Throughout this document, values are a machine-learned model's estimates of what the named functional would produce, not calculations or measurements. Some random noise has been added.

The table lists the ML-r2SCAN meta-GGA energy of segregation (dopant at the optimal interface site minus dopant in the semiconductor) for the Zr interstitial at the interface of Bi on SiGe (001) (remark: an idealized interface) as about -1.2 eV.
Our ML-r2SCAN meta-GGA estimate of the interfacial segregation energy (energy at the preferred interface site, taking the semiconductor interior as zero) for the Mo interstitial at the W/Si (110) interface (remark: an idealized interface) is -1.83 eV.
ML-r2SCAN meta-GGA puts the segregation energy per dopant atom for the Zn interstitial at the interface of a-Y₀.₉Hf₀.₁O₁.₅₅ on SiGe₃ (001) (remark: an idealized interface; a learned potential made the glass) at -1.9 eV.
Based on ML-r2SCAN meta-GGA, the bulk-to-interface transfer energy (dopant energy at the best interface site minus that in the semiconductor) for a single vanadium interstitial at the Nb/Si (110) interface (remark: an idealized interface) is estimated at -2.4 eV.
Density functional theory with ML-r2SCAN meta-GGA puts the best-site segregation energy (interface minus semiconductor interior) for a substitutional B atom placed at the a-Hf₀.₅Zr₀.₅O₁.₄₅N₀.₃₆-on-Si (001) interface (remark: an idealized interface; a learned potential made the glass) at 0.05 eV.
For a system consisting of one B atom in an interstitial position at the interface that Ge (001) forms with Pb (remark: an idealized interface), the ML-r2SCAN meta-GGA segregation energy (final minus initial energy as the dopant leaves the semiconductor interior for the best interface site) is -2.4 eV.
Based on ML-r2SCAN meta-GGA, the segregation energy (dopant energy at the best interface site minus that inside the semiconductor) for interstitial Sc at an interface site in the Hf₃Ge₂/Ge (110) stack (remark: an idealized interface) is estimated at -2.6 eV.
Within ML-r2SCAN meta-GGA, the interface segregation energy (referenced to the dopant inside the semiconductor, negative if the best interface site attracts it) for Se on a host lattice site in the interfacial region of TiAl₂/Si (111) (remark: an idealized interface) comes to about -1.32 eV.
For reference, the ML-r2SCAN meta-GGA segregation energy per atom (most stable interface position minus a position inside the semiconductor) for the Cu_i defect at the junction of YIn₃ and Ge (111) (remark: an idealized interface) is -1.32 eV.
The ML-r2SCAN meta-GGA minimum segregation energy (interface minus semiconductor interior, at the most favourable site) for the Re₂P (relaxed from COD 9009204)/Si (001) heterointerface hosting an interstitial F atom (remark: an idealized interface) is about -2.2 eV.
The ML-r2SCAN meta-GGA number for the minimum segregation energy (interface minus semiconductor interior, at the most favourable site) of a single Sn atom replacing Si at the junction of ZrSi₂ and SiGe (110) (remark: an idealized interface) is about -0.65 eV.
For reference, the ML-r2SCAN meta-GGA interface segregation energy (referenced to the dopant inside the semiconductor, negative if the best interface site attracts it) for substitutional B on the Si site at the Si (111) face beneath a layer of TiGe₂ (remark: an idealized interface) is -1.4 eV.
